Estimates from a network trained on simulations for possibly hypothetical materials (not simulated directly):

interface between Ni(111) and olivine-structured Mg2SiO4(100)
functional: ML-r2SCAN+rVV10 with HSE06 band edges
electron barrier: 3.57 eV

In0.9375Ga0.0625P/Hg0.25Zn0.75Se heterojunction on GaAs0.0625Sb0.9375(001)
functional: ML-HSE06 + spin-orbit coupling
remark: this method failed a lab check
electron barrier from the first layer into the second: -0.12 eV

Ba3Ca3W2N8 [P212121]
functional: ML-r2SCAN meta-GGA
hole mass: 9.4 m_e

KGd2Ag3Se5 [Cmcm]
functional: ML-r2SCAN+rVV10
bulk modulus: 50.6 GPa

a-Nb0.68As0.32
functional: ML-r2SCAN+rVV10
remark: a learned potential made the glass
formation energy: -0.44 eV/atom

Al4 Pt1 Si1 [P4/mmm]
functional: ML-r2SCAN meta-GGA
bulk modulus: 113 GPa

Ga2 I1 Pr2 [P63/mmc]
functional: ML-rev-vdW-DF2
energy of formation: -0.96 eV/atom

lanthanum oxyselenide [P-3m1], Tm_La defect
functional: ML-r2SCAN with HSE06 band edges
remark: further charges may be stable; 4f levels left out
transition level above valence band (0/-1): 3.21 eV

Be1 Mg3 Te4 [I-42m], Te_Be defect
functional: ML-DD-RSH-CAM
remark: further charges may be stable
transition level above valence band (0/-1): 2.16 eV

PtTe2 monolayer in contact with Pb(110)
functional: ML-r2SCAN+rVV10 with HSE06 band edges
remark: this method failed a lab check
electron barrier: 0.63 eV

C1 Cr2 Zn1 [P63/mmc]
functional: ML-r2SCAN meta-GGA
phonon-limited resistivity at 300 K: 59 μΩ cm

VSi2 on a c-BN(001) substrate
functional: ML-r2SCAN with HSE06 band edges
remark: this method failed a lab check
electron barrier: 2.99 eV

FeGe on an AlN(0001) substrate
functional: ML-r2SCAN with HSE06 band edges
remark: this method failed a lab check
electron barrier: 2.18 eV

Fr1 P1 Sb1 [C2/m]
functional: ML-r2SCAN+rVV10
shear modulus: 8.2 GPa

S in Cu at 650 K
functional: ML-r2SCAN meta-GGA
free energy of segregation to grain boundaries: -0.97 eV

Pu2 Si3 [Cmcm], (021) surface
functional: ML-r2SCAN meta-GGA
work function: 3.44 eV

titanium [P63/mmc], Ag as a dilute alloying solute
functional: ML-r2SCAN meta-GGA
heat of solution from its element: 0.43 eV

amorphous Si0.7Al0.3O1.85 on SiGe3
functional: ML-r2SCAN with hybrid band edges
remark: a learned potential made the glass; this method failed a lab check
electron barrier: 3.75 eV

Ag2 Hf1 Te3 [C2/m], Ag_i defect, at the allowed chemical potentials that minimize its formation energy
functional: ML-r2SCAN with HSE06 band edges
remark: further charges may be stable
formation energy with Fermi level in mid gap: 0.66 eV

Ni3B on CdS(10-10)
functional: ML-r2SCAN meta-GGA
interface energy: 1.33 J/m²

In0.25Al0.5Ga0.25N/Mg0.25Zn0.75O on Mg0.25Zn0.75O(0001)
functional: ML-HSE06 + spin-orbit coupling
remark: this method failed a lab check
hole barrier from the first layer into the second: 0.07 eV

B4 Cd1 Ni6 Zn1 [C2/m]
functional: ML-r2SCAN meta-GGA
plasma frequency: 3.43 eV

Ge1 Se1 Te1 [P3m1], (0001) surface
functional: ML-r2SCAN+rVV10
work function: 5.19 eV

RhCd8In15Ge8Se32 [P1], (1-10) surface
functional: ML-r2SCAN+rVV10
surface energy: 0.45 J/m2